trigonal V2Na3BaSe8 in P3_1, no. 144, interstitial selenium (Se_{i}), in the growth that favours it most / ML-r2SCAN with HSE06 band edges (remark: further charges may be stable) / formation energy in the +1 charge state with the Fermi level at the valence band maximum: 0.5 eV
OsTe2 in Pnnm, F on Te's site, in the growth that favours it most / ML-r2SCAN with HSE06 band edges (remark: further charges may be stable) / formation energy in the +1 charge state with the Fermi level at the valence band maximum: 2.9 eV
monoclinic ordered Dy2Zn0.25Cd0.75S4 in P2_1, no. 4, dysprosium vacancy (V_{Dy}), in the growth that favours it most / ML-r2SCAN+rVV10 with HSE06 band edges (remark: further charges may be stable) / formation energy in the +1 charge state with the Fermi level at the valence band maximum: 1.9 eV
Ba2SrO3 in Immm, Cl on O's site, in the growth that favours it most / ML-r2SCAN with HSE06 band edges (remark: further charges may be stable) / formation energy in the +1 charge state with the Fermi level at the valence band maximum: -1.9 eV
cubic Cu3TaS4 (copper tantalum sulfide) in P-43m, no. 215, fluorine on the sulfur site (F_{S}), in the growth that favours it most / ML-r2SCAN with HSE06 band edges (remark: further charges may be stable) / formation energy in the +1 charge state with the Fermi level at the valence band maximum: 0.6 eV
orthorhombic Ga2CsAgO4 in Iba2, no. 45, interstitial oxygen (O_{i}), in the growth that favours it most / ML-r2SCAN with HSE06 band edges (remark: further charges may be stable) / formation energy in the +1 charge state with the Fermi level at the valence band maximum: 1.5 eV
monoclinic Zn3TeS2 in Cc, no. 9, tellurium-on-zinc antisite defect (Te_{Zn}), in the growth that favours it most / ML-r2SCAN with HSE06 band edges (remark: further charges may be stable) / formation energy in the +1 charge state with the Fermi level at the valence band maximum: 1.5 eV
tetragonal Sn3Sr4O10 in I4/mmm, no. 139, erbium on the strontium site (Er_{Sr}), in the growth that favours it most / ML-r2SCAN with HSE06 band edges (remark: further charges may be stable) / formation energy in the +1 charge state with the Fermi level at the valence band maximum: -2.0 eV
monoclinic Ga2Sr3P4 in C2/c, no. 15, lithium on the strontium site (Li_{Sr}), in the growth that favours it most / ML-r2SCAN with HSE06 band edges (remark: further charges may be stable) / formation energy in the +1 charge state with the Fermi level at the valence band maximum: 1.6 eV
Mg3ZnP6SN12 in I-43m, interstitial S, in the growth that favours it most / ML-r2SCAN with HSE06 band edges (remark: further charges may be stable) / formation energy in the +1 charge state with the Fermi level at the valence band maximum: 1.5 eV
chalcopyrite BeGeAs2, arsenic-on-germanium antisite defect (As_{Ge}), in the growth that favours it most / ML-r2SCAN with HSE06 band edges (remark: further charges may be stable) / formation energy in the +1 charge state with the Fermi level at the valence band maximum: 0.1 eV
ErPO4 in I41/amd, Mo on O's site, in the growth that favours it most / ML-r2SCAN with HSE06 band edges (remark: further charges may be stable) / formation energy in the +1 charge state with the Fermi level at the valence band maximum: 1.6 eV
monoclinic MgCaAsF in Pm, no. 6, lanthanum on the calcium site (La_{Ca}), in the growth that favours it most / ML-r2SCAN with HSE06 band edges (remark: further charges may be stable) / formation energy in the +1 charge state with the Fermi level at the valence band maximum: -1.2 eV
monoclinic ZrSe3 (zirconium triselenide) in P2_1/m, no. 11, fluorine on the selenium site (F_{Se}), in the growth that favours it most / ML-r2SCAN+rVV10 with HSE06 band edges (remark: further charges may be stable) / formation energy in the +1 charge state with the Fermi level at the valence band maximum: 0.7 eV
cubic CoTiP in F-43m, no. 216, cobalt vacancy (V_{Co}), in the growth that favours it most / ML-r2SCAN with HSE06 band edges (remark: further charges may be stable) / formation energy in the +1 charge state with the Fermi level at the valence band maximum: 0.0 eV
LuTaO4 in C2/c, interstitial H, in the growth that favours it most / ML-r2SCAN with HSE06 band edges (remark: further charges may be stable) / formation energy in the +1 charge state with the Fermi level at the valence band maximum: -1.8 eV
GaP in P63mc, interstitial H, in the growth that favours it most / ML-r2SCAN with HSE06 band edges (remark: further charges may be stable) / formation energy in the +1 charge state with the Fermi level at the valence band maximum: 1.3 eV
monoclinic ZrO2 (zirconium oxide) in P2_1/c, no. 14, interstitial strontium atom (Sr_{i}), in the growth that favours it most / ML-r2SCAN with HSE06 band edges (remark: further charges may be stable) / formation energy in the +1 charge state with the Fermi level at the valence band maximum: 1.8 eV
tetragonal AgCuAl2Te4 in I-42m, holmium on the silver site, in the growth that favours it most / ML-r2SCAN+rVV10 with HSE06 band edges (remark: further charges may be stable) / formation energy in the +1 charge state with the Fermi level at the valence band maximum: 2.4 eV
cubic MgO (magnesia) in Fm-3m, no. 225, lithium on the magnesium site (Li_{Mg}), in the growth that favours it most / ML-r2SCAN with HSE06 band edges (remark: further charges may be stable) / formation energy in the +1 charge state with the Fermi level at the valence band maximum: 1.7 eV
CdZnS2 in P-4m2, Al on Cd's site, in the growth that favours it most / ML-r2SCAN with HSE06 band edges (remark: further charges may be stable) / formation energy in the +1 charge state with the Fermi level at the valence band maximum: -1.8 eV
Sr2Ge in Pnma, La on Sr's site, in the growth that favours it most / ML-r2SCAN with HSE06 band edges (remark: further charges may be stable) / formation energy in the +1 charge state with the Fermi level at the valence band maximum: -0.5 eV
monoclinic MgP2O6 (magnesium metaphosphate) in C2/c, no. 15, promethium on the magnesium site (Pm_{Mg}), in the growth that favours it most / ML-r2SCAN with HSE06 band edges (remark: further charges may be stable) / formation energy in the +1 charge state with the Fermi level at the valence band maximum: -2.6 eV
BeSiAsP in I212121, Te on As's site, in the growth that favours it most / ML-r2SCAN with HSE06 band edges (remark: further charges may be stable) / formation energy in the +1 charge state with the Fermi level at the valence band maximum: 0.3 eV